Estimated by a model fitted to DFT

We ran surrogate r2SCAN+rVV10 on a film of K2SO4(001) (Pnma) on PbS(111) (Fm-3m) and found that its work of separation per unit area is 0.44 J m⁻². When a film of Ag(110) (Fm-3m) on Mo3B2(201) (P4/mbm) is calculated with surrogate r2SCAN+rVV10, the work of separation per unit area is 2.47 J m⁻². When a film of BaF2(111) (Fm-3m) on Se(10-10) (P3121) is calculated with surrogate r2SCAN+rVV10, the work of separation per unit area is 0.23 J m⁻². When a film of Os(0001) (P63/mmc) on GaAsO4(0001) (P3121) is calculated with surrogate r2SCAN+rVV10 (remark: this method failed a lab check: work of separation), the work of separation per unit area is 1.84 J m⁻². When a film of TaN(11-20) (P-6m2) on ScS(100) (Fm-3m) is calculated with surrogate r2SCAN+rVV10, the work of separation per unit area is 2.09 J m⁻². When a film of Y2C(10-14) (R-3m) on Mo3B2(110) (P4/mbm) is calculated with surrogate r2SCAN+rVV10, the work of separation per unit area is 3.25 J m⁻². We ran surrogate r2SCAN+rVV10 on P63/mmc Ta2AlC(0001) on R-3m RbLuO2(10-14) (remark: this method failed a lab check: work of separation) and found that its work of separation per unit area is 0.91 J m⁻². When Pt(001)/RhSi(001) is calculated with surrogate r2SCAN+rVV10 (remark: this method has passed no lab check, and failed one on pairs that react), the interface separation energy is 3.75 J m⁻².